Machine-learning estimates for known or invented materials (not calculations)

With ML-r²SCAN+D3, we obtain for amorphous Se34Ge22Si44 (remark: a learned potential made the glass) a predicted band gap excluding tail states of 1.56 eV.